None of the values below was calculated or measured; each is a machine-learned estimate of what the named method would yield. Some random noise has been added.

System: cuprite Cu2O with the B interstitial sitting right next to the S-on-O substitution (remark: all defects neutral); functional: ML-HSE06; defect-defect binding energy: about 0.1 eV.
For the binding energy (neutral pair relative to its separate neutral parts, positive if bound) of W substituting for Hf directly beside P substituting for Hf in monoclinic HfO2, ML-HSE06 yields 4.8 eV.
Using ML-HSE06, we find that the pair dissociation energy (energy needed to split the neutral pair into isolated neutral defects) for an extra Na atom between lattice sites immediately neighbouring a single Mo atom replacing Zr in ZrO2 is 3.73 eV.
In the ML-HSE06 description of the F_O substitutional defect with one B atom in an interstitial position as its nearest neighbour in HfZrO4, the binding energy (drop in energy from two distant neutral defects to one neutral pair) is about -0.83 eV.
For monolayer WSe2 with Cl substituting for Se sitting right next to an extra Co atom on the monolayer, we find the ML-HSE06 pair binding energy (energy of the isolated neutral defects minus that of the neutral pair) to be 1.52 eV.
ML-HSE06 binding energy (separated minus paired, all defects neutral) for one Na atom in place of a host Cu atom directly beside the Co interstitial in Cu2O (Pn-3m): 0.9 eV.
ML-HSE06 | the 1NN complex of the Pd_i defect with the Se_N substitutional defect in bulk hexagonal BN | defect-pair binding energy (all species neutral, positive for attraction) | 1.8 eV
